Rough figures, taken from calculations and perturbed at random

Compound & System & Functional & Stabilization energy of the pair in N_O(-1) + H_i(+1) → N_O–H_i(0) [eV] \\
\hline
sapphire (Al2O3) & N-on-O substitution and H at an interstitial site on neighbouring sites & approximate HSE06 & 2.48 \\